# Surrogate-model predictions for materials that may not exist (not calculations)

Calculations on Sr3Rh2Pt (Cmmm) with ML-r²SCAN yield a least unscreened plasma energy over polarisations of 3.2 eV.
Calculations on BNa<sub>2</sub>NiS<sub>4</sub> (I-4) with ML-r²SCAN yield a largest spin moment within a sphere of 0.9 μB.